Output of a DFT surrogate (not calculations):

When a dilute Sr solute in W (space group Pm-3n) is calculated with ML-r2SCAN, the E_sol relative to the pure solute element is 6.52 eV.
When amorphous Ga₂₆.₈La₁₃.₂O₆₀ is calculated with ML-r2SCAN+rVV10 (remark: a learned potential made the glass), the modulus of elasticity is 91 GPa.
When gallium incorporated on the magnesium sublattice (GaMg) in Ca₂CdMgO₈Si₂ (space group P3̄) (growth conditions most conducive to defect formation) is calculated with ML-r2SCAN with HSE06 band edges (remark: further charges may be stable), the formation energy (EF = Eg/2) is -0.03 eV.
When amorphous Al76Se24 oxide is calculated with ML-r2SCAN+rVV10 (remark: a learned potential made the glass), the dens. is 3.64 g/cm3.
We ran ML-r2SCAN on amorphous Zr₁₇.₁Ta₁₄O₆₉ (remark: a learned potential made the glass) and found that its static relative permittivity εr is 21.6.
We ran ML-r2SCAN+rVV10 on amorphous Sn38W23Al22Zn17 oxide (remark: a learned potential made the glass) and found that its dens. is 5.92 g/cm3.
When the rutile-structured magnesium fluoride (110)–tin (100) interface is calculated with ML-r2SCAN+rVV10 with HSE06 band edges, the ΦBn is 2.65 eV.
We ran ML-r2SCAN on BYNO (space group R3̄) and found that its hole effective mass is 2.78 m0.
We ran ML-r2SCAN on Ca₂Fe₂Y (space group R3̄) and found that its incompressibility is 31.4 GPa.
When Ag₂Cd₂In₂Se₃Te₃ (space group P1̄) is calculated with ML-r2SCAN+rVV10, the incompressibility is 42.6 GPa.
We ran ML-HSE06 on C₁₃H₁₆N₄O₄S (space group P1̄) and found that its predicted band gap Eg is 3.47 eV.
We ran ML-r2SCAN on the (011̄2) facet of F₂MgO₂Sn (space group R3̄) (from the bulk band edges) and found that its VBM depth below vacuum is 8.01 eV.
We ran ML-r2SCAN+U on Mg₃Na₂O₁₂Sr₂Te (space group P3̄m1) and found that its incompressibility is 111 GPa.
When a dilute Rh impurity in iridium (space group Fm3̄m) is calculated with ML-r2SCAN, the E_sol relative to the pure solute element is -0.09 eV.
When β-Al0.5In0.25Ga1.25O3/β-AlIn0.25Ga0.75O3 on β-Al1.25Ga0.75O3(010) is calculated with an ML model of a dielectric-dependent hybrid+SOC (remark: this method failed a lab check), the barrier height for electrons going from the first layer to the second layer is 0.42 eV.
We ran ML-r2SCAN+rVV10 on CuBiO₃·6H₂O (space group R3) and found that its hole effective mass is 11.1 m0.
When P63/mmc Zr3Al3C5(0001) on P21/c As2Se3(010) is calculated with ML-r2SCAN+rVV10 (remark: this method failed a lab check), the W_sep is 1.77 J m⁻².
When As₄Ga₄HgS₄Zn₃ (space group Pm) is calculated with ML-r2SCAN+rVV10, the ΔEf is -0.58 eV/atom.
When As3Fe2OsO9 (space group P-3m1) is calculated with ML-r2SCAN+U, the predicted band gap Eg is 0.63 eV.
We ran ML-r2SCAN+rVV10 with HSE06 band edges on arsenic incorporated on the selenium sublattice (AsSe) in ε-gallium(II) selenide (remark: further charges may be stable) and found that its (0/-) CTL above the VBM is 0.10 eV.
When a-SiO₂/(Nb,Ta)Ox/a-HfO₂ (Nb:Ta = 75:25 in the interlayer) is calculated with ML-r2SCAN (remark: a learned potential made the glass; this method failed a lab check; the HfO2 is largely crystalline), the gate threshold voltage shift is -0.232 V.
When Mn₇NbO₅ (space group P2₁/m) is calculated with ML-r2SCAN, the ΔEf is -1.51 eV/atom.
When Mg2TaNi3Sb3 (space group Cc) is calculated with ML-r2SCAN, the electron effective mass m* is 0.95 m0.
We ran ML-HSE06 on the (010) facet of C₁₄H₁₅BrN₂O (space group P1̄) (from the bulk band edges) and found that its VBM depth below vacuum is 5.75 eV.
When the (102) facet of N₂Ta₂Zr (space group Pm) is calculated with ML-r2SCAN, the surface energy per unit area is 2.35 J m⁻².
We ran ML-r2SCAN+rVV10 on amorphous Zn₁₉.₆Ge₁₀.₂In₈.₆P₂.₅O₅₉.₁ (remark: a learned potential made the glass) and found that its dens. is 5.35 g/cm3.
We ran ML-r2SCAN on a dilute Se impurity in body-centered cubic niobium metal and found that its E_sol relative to the pure solute element is -0.81 eV.
When the (101) facet of AlCa₂Zn₃ (space group Fmmm) is calculated with ML-r2SCAN, the workfunction is 3.25 eV.
We ran ML-r2SCAN+rVV10 on a neutral vacant sulfur site (VS) in AlBa₄S₂₃Sc₇SeZr₄ (space group P1) (S-rich regime) and found that its defect formation enthalpy ΔHf is 3.78 eV.
When rubidium strontium fluoride (space group P1̄) is calculated with ML-r2SCAN, the ΔEf is -3.61 eV/atom.
When TaRu in contact with F-terminated diamond (110) is calculated with ML-r2SCAN with HSE06 band edges (remark: this method failed a lab check), the ΦBn is 0.84 eV.
We ran ML-r2SCAN on B₂CsO₆V (space group Cmc2₁) and found that its shear modulus μ is 17.6 GPa.